FeB-type ZrSi(210) covered by Pd(111)
functional: ML-r2SCAN+rVV10
remark: this method failed a lab check
W_sep: 4.26 J/m2

rock salt-type NbC(110) covered by Cr(110)
functional: ML-r2SCAN+rVV10
remark: this method failed a lab check
W_sep: 4.51 J/m2

CuAl2-type Ni2B(101) covered by Cr(110)
functional: ML-r2SCAN+rVV10
remark: this method failed a lab check
W_sep: 4.54 J/m2

fluorite-type SrF2(110) covered by Ag(001)
functional: ML-r2SCAN+rVV10
remark: this method failed a lab check
W_sep: 0.44 J/m2

MnP-type PtSi(111) covered by TiAl(101)
functional: ML-r2SCAN+rVV10
remark: this method failed a lab check
W_sep: 3.28 J/m2

CuZn(110) on C-ended MoC(0001) (tungsten carbide structure)
functional: ML-r2SCAN+rVV10
remark: this method failed a lab check
W_sep: 4.30 J/m2

orthorhombic perovskite-type LaInO3(100) covered by Al(111)
functional: ML-r2SCAN+rVV10
remark: this method failed a lab check
W_sep: 1.77 J/m2

S-terminated 211 MAX-type Ti2SC(0001) covered by Pb(001)
functional: ML-r2SCAN+rVV10
remark: this method failed a lab check
W_sep: 0.99 J/m2

molybdite-type MoO3(100) covered by Al(111)
functional: ML-r2SCAN+rVV10
remark: this method failed a lab check
W_sep: 1.80 J/m2

B-type pentoxide-type Nb2O5(111) covered by Zn(0001)
functional: ML-r2SCAN+rVV10
remark: this method failed a lab check
W_sep: 0.51 J/m2

ζ-Fe2N-type Mo2C(110) covered by CuPd(110)
functional: ML-r2SCAN+rVV10
remark: this method failed a lab check
W_sep: 3.75 J/m2

C40-type TaSi2(0001) covered by Ir(111)
functional: ML-r2SCAN+rVV10
remark: this method failed a lab check
W_sep: 5.61 J/m2

tugarinovite-type MoO2(010) covered by V(110)
functional: ML-r2SCAN+rVV10
remark: this method failed a lab check
W_sep: 4.27 J/m2

Mg-terminated aluminium diboride-type MgB2(0001) covered by CuAu(101)
functional: ML-r2SCAN+rVV10
remark: this method failed a lab check
W_sep: 2.79 J/m2

In2O3(01−12) (corundum type) covered by Al(001)
functional: ML-r2SCAN+rVV10
remark: this method failed a lab check
W_sep: 2.07 J/m2

CoAl(110) on Ti-ended Ti2SC(0001) (211 MAX structure)
functional: ML-r2SCAN+rVV10
remark: this method failed a lab check
W_sep: 4.49 J/m2

rhombohedral oxyfluoride-type YOF(0001) covered by Pd(001)
functional: ML-r2SCAN+rVV10
remark: this method failed a lab check
W_sep: 0.61 J/m2

Al-terminated aluminium diboride-type AlB2(0001) covered by Al(001)
functional: ML-r2SCAN+rVV10
remark: this method failed a lab check
W_sep: 2.04 J/m2

rock salt-type SrO(001) covered by Sb(0001)
functional: ML-r2SCAN+rVV10
remark: this method failed a lab check
W_sep: 0.35 J/m2

Ca-terminated orthorhombic perovskite-type CaTiO3(010) covered by Sr(001)
functional: ML-r2SCAN+rVV10
remark: this method failed a lab check
W_sep: 1.01 J/m2

Ni(001) on Pd2Si(10−11) (Fe2P structure)
functional: ML-r2SCAN+rVV10
remark: this method failed a lab check
W_sep: 3.38 J/m2

rock salt-type BaO(001) covered by Ni(001)
functional: ML-r2SCAN+rVV10
remark: this method failed a lab check
W_sep: 1.18 J/m2

Sr-terminated orthorhombic perovskite-type SrHfO3(101) covered by Zn(0001)
functional: ML-r2SCAN+rVV10
remark: this method failed a lab check
W_sep: 0.90 J/m2

CuAl2-type Ta2Si(101) covered by Al(111)
functional: ML-r2SCAN+rVV10
remark: this method failed a lab check
W_sep: 3.32 J/m2

zabuyelite-type Li2CO3(001) covered by Pd(001)
functional: ML-r2SCAN+rVV10
remark: this method failed a lab check
W_sep: 0.54 J/m2

TaN(110) (rock salt type) covered by Pt(111)
functional: ML-r2SCAN+rVV10
remark: this method failed a lab check
W_sep: 4.77 J/m2

Si-terminated W5Si3-type W5Si3(110) covered by CuZn(110)
functional: ML-r2SCAN+rVV10
remark: this method failed a lab check
W_sep: 2.61 J/m2

Os(0001) on IrO2(110) (rutile structure)
functional: ML-r2SCAN+rVV10
remark: this method failed a lab check
W_sep: 2.78 J/m2

paratellurite-type TeO2(101) covered by Co(0001)
functional: ML-r2SCAN+rVV10
remark: this method failed a lab check
W_sep: 1.19 J/m2

Zn(0001) on PtCoO2(01−12) (delafossite structure)
functional: ML-r2SCAN+rVV10
remark: this method failed a lab check
W_sep: 1.58 J/m2

anti-CdI2-type Nb2C(01−11) covered by Ag(111)
functional: ML-r2SCAN+rVV10
remark: this method failed a lab check
W_sep: 2.43 J/m2

orthorhombic perovskite-type YAlO3(001) covered by Os(0001)
functional: ML-r2SCAN+rVV10
remark: this method failed a lab check
W_sep: 1.71 J/m2